Calculated results with some random noise added

crystal  space group  case  theory  binding energy with the Fermi level at the valence band's top [eV]
wurtzite GaN  P63mc  nearest-neighbor pair of silicon in place of one gallium atom and a C_Ga substitution  approximate HSE06  -0.34